Formula, Space group, Case, Functional, Result
Cs₆LaBi₃, R3̄m, temperature: 300, ML-DFT-r2SCAN, "average lattice thermal conductivity κ_L at room temperature without isotope scattering (Boltzmann transport equation, r2SCAN) 0.28 W m-1 K-1"
BaNb₂O₃(AsO₄)₂, R3̄c, -, ML-DFT-r2SCAN, "average lattice thermal conductivity κ_L at room temperature without isotope scattering (Boltzmann transport equation, r2SCAN) 1.4 W m-1 K-1"
Al₂SiTe, P6/mmm, at 300 K, ML-DFT-r2SCAN, lattice thermal conductivity κ_l in the absence of isotopic disorder 13 W m-1 K-1
Li₄Sb₂O₇, P1̄, at 300 K, ML-DFT-r2SCAN, lattice thermal conductivity κ_l in the absence of isotopic disorder 4 W m-1 K-1